ML estimates for materials that may not exist (not simulated directly):

We ran ML-r2SCAN on Al alloyed with In (T = 450 K) and found that its free energy of segregation to grain boundaries is -0.52 eV.
When amorphous Si93Ti7 oxynitride with 14% N is calculated with ML-r2SCAN (remark: a learned potential made the glass), the estimated gap with tail states is 2.54 eV.
We ran ML-r2SCAN on La2AgGa2 in C2/m and found that its shear modulus is 25.6 GPa.
We ran ML-r²SCAN+rVV10 on Cs4AlIn2Sn2BiAs2 in P-1 and found that its hole mass is 0.98 m_e.
When amorphous Zr27N73 is calculated with ML-r2SCAN (remark: a learned potential made the glass), the formation energy is -1.36 eV/atom.
We ran ML-r2SCAN on Pd5GaAl2 in I4/mmm and found that its estimated band gap is 0.00 eV.
When AuZn2Mg in P4/mmm is calculated with ML-r2SCAN, the shear modulus is 27.2 GPa.
We ran ML-r²SCAN+U+rVV10 on Lu6VFe3Cu4O18 in P3m1 (remark: without LO-TO splitting) and found that its top optical phonon is 772 cm⁻¹.